amorphous Sc0.8Ta0.2O1.7/InP
functional: ML-r²SCAN with hybrid band edges
remark: a learned potential made the glass; this method failed a lab check
electron barrier: 2.46 eV

amorphous Zr0.6Sn0.4O2 on Si
functional: ML-r²SCAN with hybrid band edges
remark: a learned potential made the glass; this method failed a lab check
electron barrier: 0.24 eV

amorphous SiTiO4/4H-SiC
functional: ML-r²SCAN with hybrid band edges
remark: a learned potential made the glass; this method failed a lab check
electron barrier: 0.63 eV

amorphous Al2O3/Si3Ge
functional: ML-r²SCAN with hybrid band edges
remark: a learned potential made the glass; this method failed a lab check
electron barrier: 1.88 eV

amorphous Sc0.9Nb0.1O1.6/4H-SiC
functional: ML-r²SCAN with hybrid band edges
remark: a learned potential made the glass; this method failed a lab check
electron barrier: 0.26 eV

amorphous Nb2Be2O7/Ge
functional: ML-r²SCAN with hybrid band edges
remark: a learned potential made the glass; this method failed a lab check
electron barrier: 1.50 eV

amorphous Ge0.6Al0.4O1.1N0.47/GaN
functional: ML-r²SCAN with hybrid band edges
remark: a learned potential made the glass; this method failed a lab check
electron barrier: 1.24 eV

amorphous AlLuO3 on Si
functional: ML-r²SCAN with hybrid band edges
remark: a learned potential made the glass; this method failed a lab check
electron barrier: 1.73 eV

amorphous Lu0.6Ga0.4O1.09N0.27/Ga2AsP
functional: ML-r²SCAN with hybrid band edges
remark: a learned potential made the glass; this method failed a lab check
electron barrier: 0.72 eV

amorphous Ba0.6Al0.4O0.73N0.31/GaN
functional: ML-r²SCAN with hybrid band edges
remark: a learned potential made the glass; this method failed a lab check
electron barrier: 0.69 eV

amorphous Si0.6Al0.4O0.72N0.72/InAs
functional: ML-r²SCAN with hybrid band edges
remark: a learned potential made the glass; this method failed a lab check
electron barrier: 3.81 eV

amorphous Al0.9Ga0.1O1.5/Ge
functional: ML-r²SCAN with hybrid band edges
remark: a learned potential made the glass; this method failed a lab check
electron barrier: 2.40 eV

amorphous DyLaO3/SiGe3
functional: ML-r²SCAN with hybrid band edges
remark: a learned potential made the glass; this method failed a lab check; 4f levels left out
electron barrier: 2.34 eV

amorphous LaO1.09N0.27/monolayer WSe2
functional: ML-r²SCAN with hybrid band edges
remark: a learned potential made the glass; this method failed a lab check
electron barrier: 2.25 eV

amorphous Ta2Se5 on InP
functional: ML-r²SCAN with hybrid band edges
remark: a learned potential made the glass; this method failed a lab check
electron barrier: 1.40 eV

amorphous Mg0.7B0.3O1.15/GaSb
functional: ML-r²SCAN with hybrid band edges
remark: a learned potential made the glass; this method failed a lab check
electron barrier: 2.65 eV

amorphous BScO3 on GaAs
functional: ML-r²SCAN with hybrid band edges
remark: a learned potential made the glass; this method failed a lab check
electron barrier: 2.75 eV

amorphous Y0.6Mg0.4O0.79N0.34/monolayer WSe2
functional: ML-r²SCAN with hybrid band edges
remark: a learned potential made the glass; this method failed a lab check
electron barrier: 2.10 eV

amorphous Si0.9Al0.1O1.19N0.51/Si
functional: ML-r²SCAN with hybrid band edges
remark: a learned potential made the glass; this method failed a lab check
electron barrier: 2.45 eV

amorphous Ho2Zr2O7/GaN
functional: ML-r²SCAN with hybrid band edges
remark: a learned potential made the glass; this method failed a lab check; 4f levels left out
electron barrier: 1.47 eV

amorphous Sc0.7Hf0.3O1.41N0.16 on 4H-SiC
functional: ML-r²SCAN with hybrid band edges
remark: a learned potential made the glass; this method failed a lab check
electron barrier: 0.47 eV

amorphous Si0.7Sr0.3O1.03N0.44 on monolayer MoSe2
functional: ML-r²SCAN with hybrid band edges
remark: a learned potential made the glass; this method failed a lab check
electron barrier: 2.52 eV

amorphous Sc0.9Ta0.1O1.6 on Si
functional: ML-r²SCAN with hybrid band edges
remark: a learned potential made the glass; this method failed a lab check
electron barrier: 1.43 eV

amorphous Tm0.7Al0.3O1.29N0.14/monolayer WSe2
functional: ML-r²SCAN with hybrid band edges
remark: a learned potential made the glass; this method failed a lab check; 4f levels left out
electron barrier: 2.42 eV

amorphous Si0.9Nb0.1O2.05 on 4H-SiC
functional: ML-r²SCAN with hybrid band edges
remark: a learned potential made the glass; this method failed a lab check
electron barrier: 1.96 eV

amorphous Ti0.8Sc0.2O1.9 on monolayer WS2
functional: ML-r²SCAN with hybrid band edges
remark: a learned potential made the glass; this method failed a lab check
electron barrier: 0.26 eV

amorphous Ga0.9Y0.1O0.91N0.39/GaN
functional: ML-r²SCAN with hybrid band edges
remark: a learned potential made the glass; this method failed a lab check
electron barrier: 0.22 eV

amorphous Sc0.6Nd0.4O1.5/GaN
functional: ML-r²SCAN with hybrid band edges
remark: a learned potential made the glass; this method failed a lab check; 4f levels left out
electron barrier: 1.61 eV

amorphous AlBO3/InSb
functional: ML-r²SCAN with hybrid band edges
remark: a learned potential made the glass; this method failed a lab check
electron barrier: 4.45 eV

amorphous Zr0.6Hf0.4O2/monolayer WS2
functional: ML-r²SCAN with hybrid band edges
remark: a learned potential made the glass; this method failed a lab check
electron barrier: 1.57 eV

amorphous ZrO2/In2AsP
functional: ML-r²SCAN with hybrid band edges
remark: a learned potential made the glass; this method failed a lab check
electron barrier: 2.44 eV

amorphous Zr0.9Zn0.1O1.9 on 4H-SiC
functional: ML-r²SCAN with hybrid band edges
remark: a learned potential made the glass; this method failed a lab check
electron barrier: 0.33 eV